This document contains no calculations or measurements, only machine-learned estimates of what each named method would give. Some random noise has been added.

Question: For Ag on Si's site next to O on N's site in beta-Si3N4 (P63/m), what is the E$_{b}$ for neutral defects (energy cost of separating the pair) in ML-HSE06? Answer: 5.0 eV.
Method: ML-HSE06; property: complex binding energy (sum of the two neutral formation energies minus that of the neutral pair); structure: a pair of adjacent defects in monolayer WS<sub>2</sub> comprising substitutional selenium on the S site and the tin-on-W substitution; value: about 0.68 eV.
Modelling H on O's site next to Li on Al's site in α-Al2O3 (R-3c) with ML-HSE06, one finds that the binding energy E<sub>b</sub> for neutral pair from neutral constituents (positive = bound) is 2.5 eV.
Question: For a F–Ta defect pair (F_P–Ta_i) in zinc-blende InP (F-43m), what is the binding energy for neutral defects (energy released on pairing) in ML-HSE06? Answer: 2.1 eV.
